{"compound": "CrCd on amorphous HfO2", "method": "ML-r2SCAN", "remark": "a learned potential made the glass", "unrelaxed work of adhesion [J m⁻²]": 0.8}
{"compound": "TaCr2/ZnO (0001) interface", "method": "ML-r2SCAN", "specific interfacial energy [J m⁻²]": -1.3}
{"compound": "(1-10) CaNbO4 surface", "space_group": "P-1, #2", "method": "an ML model of the study of adsorption in HSE06+D4 (starting from r2SCAN's structures)", "Cl adsorption energy (HSE06+D4) [eV]": 0.4}
{"compound": "LaMgO4Y", "space_group": "Cmcm, #63", "method": "ML-r2SCAN", "shear modulus G [GPa]": 78}
{"compound": "VRh3 (110) contact on Lu2WO6 (001)", "method": "ML-r2SCAN+rVV10 with HSE06 band edges", "remark": "this method failed a lab check", "electron barrier height [eV]": 1.1}
{"compound": "Ir2O7W", "space_group": "P4_2/mmc, #131", "method": "ML-r2SCAN+rVV10", "estimated VBM–CBM gap [eV]": 0.0}
{"compound": "Al6O16SSr4", "space_group": "I-4, #82", "method": "ML-r2SCAN", "electronic contribution to the dielectric constant": 2.5}
{"compound": "La2Po4Sr", "space_group": "P2/m, #10", "method": "ML-r2SCAN+rVV10", "hole effective mass mp* [m_0]": 0.6}
{"compound": "a-Ge10Sb10Te80 (at.%)", "method": "ML-r2SCAN+D3", "remark": "a learned potential made the glass", "ΔEf [eV per atom]": 0.1}
{"compound": "Cl6CuF8K4Pu2", "space_group": "R-3m, #166", "method": "ML-r2SCAN+U", "estimated VBM–CBM gap [eV]": 1.3}
{"compound": "Zr3Au/β-Ga2O3 (001) interface", "method": "ML-r2SCAN with HSE06 band edges", "remark": "this method failed a lab check", "electron barrier height [eV]": -0.1}
{"compound": "Fe65Y4Ge27P4 metallic glass", "method": "ML-r2SCAN", "remark": "a learned potential made the glass", "energy of formation [eV per atom]": 0.0}